Machine-learning estimates, not calculations

Compound, Space group, System, Functional, Remark, Result
monoclinic HfO2, -, Re_Hf-Zr_Hf pair, ML-estimated HSE06, -, stabilization energy of the pair in Re_Hf(+1) + Zr_Hf(0) → Re_Hf–Zr_Hf(+1) 0 eV
MoS2, P63/mmc, "interstitial Lu in the +3 charge state, bulk 2H", ML-HSE06, -, migration barrier 1.44 eV
α-Al2O3, R-3c, Hf on Al's site next to interstitial N, ML-estimated HSE06, -, fixed-charge binding energy for Hf_Al(-1) + N_i(-1) → Hf_Al–N_i(-2) 0.86 eV
α-quartz SiO2, -, Be on Si's site next to interstitial F, ML-predicted HSE06, shallow levels aren't counted, ε(-2/-3) − E_V 4.76 eV
Ge-I, -, nearest-neighbour pair of N at an interstitial site and C at a site normally held by Ge, estimated HSE06, -, equilibrium binding energy at mid-gap 0.98 eV
B4 ZnO, -, complex of C at an O site and a Sn_Zn substitution, surrogate HSE06, shallow levels aren't counted, +1/0 charge-state transition energy above the VBM 2.33 eV
gallium mononitride, -, vanadium interstitial paired with the gallium vacancy, ML-estimated HSE, -, "E_b (Fermi level at the valence band maximum, positive if bound) 2.44 eV"
sinoite (Si2N2O), -, first-neighbour pair formed by S occupying one N site and a single C atom replacing N, ML-estimated HSE06, -, binding energy for all-neutral constituents 3.64 eV
fluorite CaF2, -, 0 state of interstitial S atoms, ML-r2SCAN, -, activation energy for migration 0.57 eV
h-BN, P63/mmc, Ca-on-B substitution paired with a single Li interstitial at nearest-neighbour distance, ML-HSE06, -, neutral-state association energy 5.5 eV
2H-WSe2, -, "complex of Ti on the W site and an extra, interstitial H atom", ML-estimated HSE06, shallow levels aren't counted, transition level above valence band (0/-1) 0.25 eV
wurtzite AlN, -, C_Al-Be_i pair, surrogate HSE06, shallow levels aren't counted, ε(0/-1) − E_V 4.14 eV
InGaZnO4, P2/m, "vanadium migration by the interstitial mechanism, ordered crystalline, charge +4", surrogate hybrid DFT (HSE06), -, migration barrier 1.37 eV
4H-SiC, P63mc, N substituting for C paired with substitutional Pd on the C sublattice, ML-estimated HSE06, shallow levels aren't counted, thermodynamic +1/0 level above the valence band 1.56 eV
"In0.5Ga0.5As, with In and Ga in alternate (001) planes (the real alloy is mostly random)", -, Na_i defect in the first coordination shell of S occupying one As site, estimated HSE06, shallow levels aren't counted, transition level for +2/0 relative to the VBM 0.54 eV
rutile TiO2, -, interstitial Cu and Zn on the Ti sublattice on neighbouring sites, surrogate HSE06, -, binding energy of the complex formed via Zn_Ti(0) + Cu_i(+2) → Zn_Ti–Cu_i(+2) 0.5 eV
diamond, -, complex of Ca substituting for C and O on the C sublattice at nearest-neighbour separation, estimated HSE06, -, energy gain upon Ca_C(0) + O_C(0) → Ca_C–O_C(0) 5.89 eV
cubic ZnSe, -, Al on the Zn site paired with Br at a Se site, surrogate HSE06, -, neutral binding energy -0.22 eV
zinc-blende GaP, -, one Fe atom in an interstitial position next to interstitial F, estimated HSE06, -, charge-conserving binding energy for F_i(-1) + Fe_i(0) → F_i–Fe_i(-1) 0.3 eV
Ga2O3, C2/m, "interstitial Sb in the +1 charge state, β-phase", surrogate r2SCAN, -, activation energy for migration 0.62 eV
monoclinic ZrO2, P21/c, nearest-neighbour pair of an interstitial Cu atom and Fe on the Zr sublattice, ML-HSE06, shallow levels aren't counted, location of ε(+3/+2) above the valence band edge 0.42 eV
HfZrO4, Pc, "Na on the Zr site beside an Al atom occupying a Hf site, an ordered alloy", estimated HSE06, -, energy released by the reaction Al_Hf(-1) + Na_Zr(-1) → Al_Hf–Na_Zr(-2) 0.84 eV
quartz-type GeO2, -, complex of Cd substituting for Ge and Si substituting for Ge, estimated HSE06, -, binding energy (attraction positive) for Cd_Ge(-1) + Si_Ge(0) → Cd_Ge–Si_Ge(-1) 0.38 eV
diamond cubic Si, Fd-3m, "substitutional P on the Si sublattice next to an extra, interstitial Si atom", ML-HSE06, -, pair binding energy (P_Si(+1) + Si_i(+2) → P_Si–Si_i(+3)) -0.72 eV